Compound; Theory; Remark; Barrier height ΦBn [eV]
cesium azide (110) with a LiPd(10-11) overlayer; ML-r2SCAN+rVV10 with HSE06 band edges; this method failed a lab check; 1.83
P213 CoSi(111) on I-4 ZnAl2Te4(100); ML-r2SCAN+rVV10 with HSE06 band edges; this method failed a lab check; 1.50
lithium fluoride (100) with a LaMg(110) overlayer; ML-r2SCAN+rVV10 with HSE06 band edges; this method failed a lab check; 4.32
gallium arsenate (01-12) with a thorium(110) overlayer; ML-r2SCAN+rVV10 with HSE06 band edges; this method failed a lab check; 0.38
Ca3PN(110) with an indium(101) overlayer; ML-r2SCAN+rVV10 with HSE06 band edges; this method failed a lab check; 1.13
gadolinium stannate (110) with a vanadium aluminum carbide (10-10) overlayer; ML-r2SCAN+rVV10 with HSE06 band edges; "this method failed a lab check; 4f levels left out"; 0.94
calcium chloride (010) with a tantalum diarsenide (10-1) overlayer; ML-r2SCAN+rVV10 with HSE06 band edges; this method failed a lab check; 3.74
InGaO3(10-12) with a diplatinum silicide (100) overlayer, fit 3; ML-r2SCAN+rVV10 with HSE06 band edges; this method failed a lab check; 0.09